Machine-learned estimates follow: all values approximate what the named method would give, and none is a calculation or measurement. Some random noise has been added.

In the ML-estimated HSE06 description of the nearest-neighbour configuration of substitutional selenium on the S site and an adsorbed tantalum atom in WS₂ monolayer, the pair stabilization energy (energy saved by combining two neutral defects into a neutral complex) is -1.0 eV.
The ML-estimated HSE06 number for the binding energy E_b (> 0 is attractive) for neutral pair from neutral constituents of the (As_C–Cl_C) defect complex in 3C-silicon carbide is about 0.81 eV.
Based on ML-estimated HSE06, the binding energy (positive if they attract) (between neutral defects) for cerium-site chromium next to cerium-site barium (Cr(Ce)–Ba(Ce)) in ceria (CeO2) is estimated at 1.26 eV.
As for Bi on Y's site next to interstitial Au in cubic Y2O3 (Ia-3), the binding energy (positive if they attract) (between neutral defects) with ML-estimated HSE06 comes out at 3.74 eV.
System: Si on O's site next to interstitial B in monoclinic ZrO2 (P21/c); functional: ML-estimated HSE06; binding energy (positive if they attract) (between neutral defects): 2.0 eV.
Evaluating the pairing energy (positive = bound) for neutral defects for the (Li_i–As_F) defect complex in calcium fluoride (Fm-3m, cubic) with ML-estimated HSE06 gives 4.40 eV.
The table lists the ML-estimated HSE06 binding energy of the complex (positive if bound) for neutral pair from neutral constituents for Te on O's site next to interstitial F in MgO (Fm-3m) as about 1.0 eV.
Modelling a pair made of an interstitial manganese atom and an interstitial scandium atom in monoclinic HfO2 with ML-estimated HSE06, one finds that the binding energy for neutral defects (energy released on pairing) is about -0.13 eV.
For a S monovacancy complexed with the vanadium interstitial in 2H-MoS2, the binding energy (positive if they attract) (between neutral defects) expected from ML-estimated HSE06 is 1.6 eV.
For Si at the O position neighboring a Cl interstitial (Si<sub>O</sub>–Cl<sub>i</sub>) in wurtzite BeO (P6<sub>3</sub>mc), the binding energy (positive if they attract) (between neutral defects) expected from ML-estimated HSE06 is about 5.3 eV.
For the defect-pair binding energy for the tellurium-on-S substitution next to a single oxygen adatom in WS₂ monolayer (remark: all defects neutral), the ML-estimated HSE06 value is 0.2 eV.
